# Neural-network predictions for materials that may not exist (not first-principles results)

[ML-r2SCAN+rVV10 with HSE06 band edges] Aem2 Ta3S2(010) on I41/amd TiO2(112) (remark: this method failed a lab check): Schottky barrier Φn = 0.34 eV
[ML-r²SCAN] In3Ag8 in C2/m, (1 1 3) slab: work function = 4.41 eV
[ML-r²SCAN] Ga12Be4Ti6Hf5 in R3m: elastic shear modulus = 99 GPa
[ML-r2SCAN+rVV10] MnAg2P2S6 in C2/c, (1 1 2) slab: ionization energy = 5.69 eV
[ML-r2SCAN+rVV10] Te8S in P2/c: B0 = 23.8 GPa
[ML-r²SCAN] Ga5Ni2Ba in P2/m, (1 0 0) slab: work function = 3.68 eV
[ML-DD-RSH-CAM with spin-orbit coupling] Ba2Mn3As4O15 in P-42c: predicted E_gap = 5.48 eV
[an ML model of a learned potential] a-Ge26Se59Si4Te11: mass density ρm = 4.04 g/cc